Estimates for ideal, clean interfaces

tetragonal TaAs (001) on top of cubic V3Sn (100)
functional: estimated r2SCAN+rVV10
work of separation: 4.75 J/m²

cubic LaPb3 (111) on top of trigonal CaMg2N2 (0001)
functional: estimated r2SCAN+rVV10
remark: this method failed a lab check: work of separation
work of separation: 1.11 J/m²

fcc Cu (110) on top of tetragonal NbAs (101)
functional: estimated r2SCAN+rVV10
work of separation: 2.67 J/m²

Fm-3m Ir(110) on I4/mmm MoSi2(001)
functional: estimated r2SCAN+rVV10
work of separation: 5.01 J/m²

Cmce CoGe2(110) on Fm-3m Rh(111)
functional: estimated r2SCAN+rVV10
work of separation: 3.96 J/m²

Pm-3m HoHg(110) on Fd-3m Si(111)
functional: estimated r2SCAN+rVV10
remark: this method failed a lab check: work of separation
work of separation: 2.59 J/m²

Fm-3m Pb(100) on Pnma SrCaSn(100)
functional: estimated r2SCAN+rVV10
remark: this method failed a lab check: work of separation
work of separation: 0.93 J/m²

body-centered cubic Mo (110) on top of tetragonal Zr3GeO8 (001)
functional: estimated r2SCAN+rVV10
remark: this method failed a lab check: work of separation
work of separation: 2.41 J/m²

F-43m InP(100) on R3m GeTe(11-20)
functional: estimated r2SCAN+rVV10
work of separation: 0.84 J/m²

film of Sc (0001) on NiGe (011)
functional: estimated r2SCAN+rVV10
remark: this method has passed no lab check, and failed one on pairs that react
work of separation: 3.73 J/m²

cubic SrPd2 (111) on top of hexagonal perovskite Ba5Nb4O15 (0001)
functional: estimated r2SCAN+rVV10
remark: this method failed a lab check: work of separation
work of separation: 1.69 J/m²

anti-K2NiF4-type Ca4P2O (001) on top of zircon-type CaCrO4 (110)
functional: estimated r2SCAN+rVV10
work of separation: 0.73 J/m²